Machine-learning estimates for materials that may not exist (not simulated directly)

crystal & symmetry & system & functional & remark & result \\
\hline
Cd$_4$Te$_3$Se & Pmm2, No. 25 & $\mathrm{F_{Te}}$ center & an ML model of the study of a defect (r2SCAN+rVV10, against HSE06's band edges, with one trapped carrier's self-interaction removed) & further charges may be stable & formation energy of the defect with the Fermi level at mid-gap, under growth conditions that favour it 1.17 eV \\
NiScAlS4 & P4122 & S vacancy, in the growth that favours it most & ML-r2SCAN+rVV10 with HSE06 band edges & further charges may be stable & defect formation energy with E$_F$ halfway between the VBM and CBM 1.90 eV \\
columbite-type ZnV$_2$O$_6$ & - & $\mathrm{Cr_{Zn}}$ center, at the defect's most favorable μ limit & ML-r2SCAN with HSE06 band edges & further charges may be stable & defect formation energy with E$_F$ halfway between the VBM and CBM -0.63 eV \\
ZnGa2S4 & P-1 & interstitial Ga, in the growth that favours it most & ML-r2SCAN+rVV10 with HSE06 band edges & further charges may be stable & defect formation energy with E$_F$ halfway between the VBM and CBM 1.90 eV \\
Ca5BeO6 & C2/m & Sc on Be's site, in the growth that favours it most & ML-r2SCAN with HSE06 band edges & further charges may be stable & defect formation energy with E$_F$ halfway between the VBM and CBM -1.06 eV \\
K$_3$Y$_3$Sb$_4$ & I-43d, No. 220 & $\mathrm{Va_{K}}$ center, at the defect's most favorable μ limit & ML-r2SCAN with HSE06 band edges & further charges may be stable & defect formation energy with E$_F$ halfway between the VBM and CBM 0.17 eV \\
Sr6ZrO8 & Fm-3m & N on O's site, in the growth that favours it most & ML-r2SCAN with HSE06 band edges & further charges may be stable & defect formation energy with E$_F$ halfway between the VBM and CBM 1.77 eV \\
LaAs$_2$ & Cc, No. 9 & $\mathrm{Ge_{As}}$ center, at the defect's most favorable μ limit & ML-r2SCAN with HSE06 band edges & further charges may be stable & defect formation energy with E$_F$ halfway between the VBM and CBM 0.90 eV \\
Cs$_2$Ti$_6$O$_{13}$ & C2/m, No. 12 & $\mathrm{Ti_{i}}$ center, at the defect's most favorable μ limit & ML-r2SCAN with HSE06 band edges & further charges may be stable & defect formation energy with E$_F$ halfway between the VBM and CBM -2.72 eV \\
Cs$_3$Y$_2$ScSe$_3$S$_3$ & Cm, No. 8 & $\mathrm{Cl_{Se}}$ center & an ML model of the study of a defect (r2SCAN+rVV10, against HSE06's band edges) & further charges may be stable & formation energy of the defect with the Fermi level at mid-gap, under growth conditions that favour it -0.53 eV \\
K$_{16}$Hg$_5$Te$_8$ & P4/mmm, No. 123 & $\mathrm{Te_{i}}$ center, at the defect's most favorable μ limit & ML-r2SCAN+rVV10 with HSE06 band edges & further charges may be stable & defect formation energy with E$_F$ halfway between the VBM and CBM 1.09 eV \\
GaAl$_2$P$_3$ & Cc, No. 9 & $\mathrm{Cr_{Al}}$ center & an ML model of the study of a defect (r2SCAN, against HSE06's band edges) & further charges may be stable & formation energy of the defect with the Fermi level at mid-gap, under growth conditions that favour it 1.60 eV \\